Formula	Symmetry	Case	Theory	Remark	Result
tetragonal NbPd3(101) contact on antiperovskite Sr3BiN(100)	-	-	ML-r2SCAN+rVV10 with HSE06 band edges	this method failed a lab check	n-type barrier height 0.40 eV
Mg4ZrTi5O16	Cm	-	ML-r2SCAN meta-GGA	-	static relative permittivity 29.8
Ce3B2N4	#71	(121) face	ML-r2SCAN meta-GGA	-	γ_surf 1.25 J/m^2
V3Se	#225	-	ML-DFT (PBEsol)	-	resistivity ρ at 300 K 45.6 uOhm cm
I4mm Pb2ZrTiO6(100) [perovskite (110)] on Fd-3m Ge(110), fit 2	-	-	ML-r2SCAN+rVV10 with HSE06 band edges	-	VBO (Pb2ZrTiO6 relative to Ge) -2.89 eV
MgPd4Ga2Al	#166	(01-12) face	ML-RPBE	-	CH3 adsorption energy (RPBE) 0.98 eV
Si3Mo/a-HfSiO4	-	-	ML-r2SCAN meta-GGA	a learned potential made the glass	unrelaxed Wad 0.83 J/m^2
NiMn(O2)F5	Imma	-	ML-r2SCAN+U	-	conduction-band effective mass 4.5 m_0
O-terminated diamond(001) covered by Zr3Ir	-	-	ML-r2SCAN with HSE06 band edges	this method failed a lab check	n-type barrier height 3.29 eV
BiAlO3/Ba0.5Pb0.5Hf0.25Ti0.75O3 interface on a (001) Sr0.5Pb0.5Ti0.75Ge0.25O3 substrate	-	-	an ML model of a dielectric-dependent hybrid + spin-orbit coupling	this method failed a lab check	CBO (Ba0.5Pb0.5Hf0.25Ti0.75O3 relative to BiAlO3) 0.01 eV
amorphous Si89Al11 oxynitride with 81% N	-	-	ML-r2SCAN+rVV10	a learned potential made the glass	energy of formation ΔEf -1.41 eV atom⁻¹
BaHg2Te3	Imm2	-	ML-r2SCAN+rVV10	-	isotopically pure average lattice thermal conductivity at 300 K (r2SCAN, BTE) 0.33 W/m·K
4H-SiC–a-Ga0.8Ti0.2O0.97N0.42 interface	-	-	ML-r2SCAN with hybrid band edges	a learned potential made the glass; this method failed a lab check	electron tunneling barrier -0.64 eV
Ta(110) on Pd2Si(10−11) (Fe2P structure)	-	-	ML-r2SCAN+rVV10	this method failed a lab check	W_sep 3.79 J/m^2
SrCuMn2O5	P-1	-	ML-r2SCAN+U	-	compression modulus 115 GPa
C14H10Li2O6	#14	(001) face, from the bulk band edges	ML-r2SCAN+rVV10	-	ionization energy 5.55 eV
chalcopyrite BeSnP2	-	(110) face	an ML model of the study of adsorption in HSE06 (starting from r2SCAN+rVV10's structures)	-	HSE06 adsorption energy of CO -0.64 eV
Ca4MgSnPd	#111	-	ML-r2SCAN meta-GGA	-	predicted energy band gap 0.00 eV
AgNbO3/LaGa0.75Sc0.25O3 interface on a (001) BaTiO3 substrate	-	-	an ML model of a dielectric-dependent hybrid + spin-orbit coupling	this method failed a lab check	CBO (LaGa0.75Sc0.25O3 relative to AgNbO3) 3.19 eV
orthorhombic Ag3Sn(001) contact on tetragonal AlInP2(100) [zincblende (110)]	-	-	ML-r2SCAN+rVV10 with HSE06 band edges	this method failed a lab check	n-type barrier height 1.17 eV
P213 CoSi(100) on P43212 Cu2S(101)	-	-	ML-r2SCAN+rVV10 with HSE06 band edges	this method failed a lab check	n-type barrier height 0.71 eV
CuHg8Cd3S12	#1	-	ML-r2SCAN+rVV10	-	predicted energy band gap 0.00 eV
FeGeAsI	#129	-	ML-r2SCAN+rVV10	-	plasma energy ħω_p 2.03 eV
SmTiO3Cl	C2/m	Zn on Ti's site	ML-HSE06 hybrid DFT	further charges may be stable; 4f levels left out	(-1/0) thermodynamic transition level above the valence band edge 1.20 eV